Learned estimates of DFT results for materials that may not exist (not calculations)

compound, symmetry, theory, remark, highest phonon wavenumber at q = 0 (without LO–TO splitting) [cm-1]
Ag4ZrTe4, I-42m, ML-r2SCAN+rVV10, without LO-TO splitting, 214